Neither calculated nor measured, every value below is a machine-learned model's estimate of what the named method would find. Some random noise has been added.

The short answer is that the ML-estimated r2SCAN+rVV10 interfacial work of separation for a layer of Ba(110) on a substrate of VC(110) (rock salt structure) with F at 4.6 atoms per nm² sandwiched between them (remark: this method has passed no lab check, and failed one on pairs that react) is 2.3 J/m2.
System: a layer of In(101) on a substrate of baddeleyite-type HfO2(-111) with S impurities at 4.6e14 cm⁻² sandwiched between them (remark: not checked against measurements); functional: ML-estimated r2SCAN; relaxed work of separation (cost per unit area of detaching the film, with the impurity on the more favourable face): about 0.68 J/m2.
With ML-estimated r2SCAN+rVV10, the relaxed film-substrate work of separation for the Sn(100)/α-MoB-type MoB(110) interface after the addition of a sheet density of 6.3e14 Cl atoms per cm² (remark: this method has passed no lab check, and failed one on pairs that react) is 0.5 J/m².
We report the ML-estimated r2SCAN interfacial work of separation (both surfaces relaxed, impurity retained by the one that binds it more strongly) for the Au(001)/SnO2(100) (rutile structure) junction incorporating F at 5.5 atoms per nm² (remark: not checked against measurements) as 1.6 J/m2.
The ML-estimated r2SCAN+rVV10 work of separation (relaxed, with the impurity staying on whichever surface gives the lower energy) for Ni(111) on Y2SiO5(-111) (X2 oxyorthosilicate structure) with Mn at 14.5 atoms per nm² where the two meet (remark: this method failed a lab check: a work of adhesion's change between two substrates) is 2.0 J/m2.
Next is Bi(0001) deposited over Cr at a dose of 2.4e14 cm^-2 on MoSi2(110) (molybdenum disilicide structure) (remark: this method has passed no lab check, and failed one on pairs that react), where ML-estimated r2SCAN+rVV10 puts the relaxed work of separation (cost per unit area of detaching the film, with the impurity on the more favourable face) at 1.5 J/m2.
ML-estimated r2SCAN+rVV10 | the Mo(110)-on-CrB-type VB(101) interface carrying P at 0.25 monolayer coverage (remark: this method has passed no lab check, and failed one on pairs that react) | relaxed film-substrate work of separation | about 3.4 J/m²
In ML-estimated r2SCAN, the relaxed work of adhesion associated with the interface between Rh(111) and β-gallia-type Ga2O3(010) containing H at an areal density of 8.7 nm^-2 (remark: not checked against measurements) is about 0.98 J/m2.
ML-estimated r2SCAN | Mo-ended A15-type Mo3Si(001) coated with CoAl(110), with Cl at an areal density of 10.5 nm^-2 at the boundary (remark: not checked against measurements) | work of adhesion (energy per area to part the interface into relaxed surfaces, leaving the impurity where the energy is lower) | 0.7 J/m2
The table lists the ML-estimated r2SCAN+rVV10 work of adhesion (energy per area to part the interface into relaxed surfaces, leaving the impurity where the energy is lower) for the W(110)/α-cristobalite-type SiO2(101) interface with 3.7e14 atoms/cm² of O (remark: this method failed a lab check: a work of adhesion's change between two substrates) as about 0.4 J/m².
Method: ML-estimated r2SCAN; property: relaxed interfacial work of separation; structure: the Cu(111)/N-ended tungsten carbide-type TaN(10-12) boundary decorated with 1.4e15 atoms/cm² of Cr (remark: not checked against measurements); value: 3.3 J/m².
Turning to a film of TiN(001) on MnP-type NiGe(210) with N at 14.0 atoms per nm² at the interface (remark: not checked against measurements), the ML-estimated r2SCAN relaxed interfacial work of separation amounts to 0.37 J/m2.
We consider CuAu(101) bonded to Cu2O(111) (cuprite structure) with 0.12 ML of O in between (remark: this method failed a lab check: a work of adhesion's change between two substrates), for which the ML-estimated r2SCAN+rVV10 relaxed work of separation is 1.7 J/m2.
